| compound | method | remark | valence-band edge of the film above that of the substrate [eV] |
|---|---|---|---|
| rhombohedral RbTmO₂(0001)/orthorhombic AlInN₂(110) [wurtzite (10-10)], coincidence cell 2 | ML-r²SCAN+rVV10 with HSE06 band edges | 4f levels left out | 1.6 |
| orthorhombic BaSiN₂(010)/cubic Mg₃NF₃(100), coincidence cell 2 | ML-r²SCAN+rVV10 with HSE06 band edges | - | 2.0 |